Estimates for ideal, clean interfaces

Compound; Functional; Remark; Result
Tl(0001)/YVO₄(110) stack; ML-estimated r2SCAN+rVV10; this method failed a lab check: a work of adhesion's change between two substrates; separation work 0.47 J/m^2
Fm3̄m K₂O(111) grown on F4̄3m AlP(110); ML-estimated r2SCAN+rVV10; -; ideal work of separation (W_sep) 0.39 J/m^2
I4mm BaSrTi₂O₆(110) [perovskite (100)] grown on Pm3̄m KTaO₃(100); ML-estimated r2SCAN+rVV10; -; ideal work of separation (W_sep) 1.19 J/m^2
P6/mmm AlB₂(101̄1) grown on Fm3̄m PaAs(100); ML-estimated r2SCAN+rVV10; -; ideal work of separation (W_sep) 1.82 J/m^2
P6̄m2 TaN(101̄0) grown on Cmcm ZrSi₂(010); ML-estimated r2SCAN+rVV10; -; ideal work of separation (W_sep) 2.86 J/m^2
P4/mmm FePt(001) on I4/mmm Ca4Bi2O(001); ML-estimated r2SCAN+rVV10; this method failed a lab check: work of separation; ideal work of separation (W_sep) 1.5 J/m^2
Pm3̄m TiRu(110) grown on Pm3̄m ErMg(111); ML-estimated r2SCAN+rVV10; -; ideal work of separation (W_sep) 3.09 J/m^2
Ti(0001)/MoN(101̄0) stack; ML-estimated r2SCAN+rVV10; this method has passed no lab check, and failed one on pairs that react; separation work 4.96 J/m^2
P4/mmm CoPt(001) grown on Pm3̄m TbHg(111); ML-estimated r2SCAN+rVV10; -; ideal work of separation (W_sep) 3.89 J/m^2
P63/mmc AlTi4N3(0001) on Fm-3m Mg2Si(110); ML-estimated r2SCAN+rVV10; this method failed a lab check: work of separation; ideal work of separation (W_sep) 2.88 J/m^2
R3̄c Fe₂O₃(101̄1) grown on Pnma ThS₂(011); ML-estimated r2SCAN+rVV10; -; ideal work of separation (W_sep) 1.37 J/m^2
Cmcm Y3Ge4(001) on P21212 Pd7Se4(100); ML-estimated r2SCAN+rVV10; -; ideal work of separation (W_sep) 2.96 J/m^2